Properties predicted by machine learning for materials that may not exist (not first-principles results):

Task: estimate the ML-r²SCAN shifted to the HSE06 gap result for monoclinic BaNdCoGeO$_{7}$ (space group P2$_{1}$) (remark: 4f levels left out).
Answer: predicted excess of the optical onset over the energy gap 0.052 eV

Q: What does ML-r²SCAN shifted to the HSE06 gap give for hexagonal CsMgAs (space group P6$_{3}$/mmc)?
A: The predicted excess of the optical onset over the energy gap is 0.108 eV.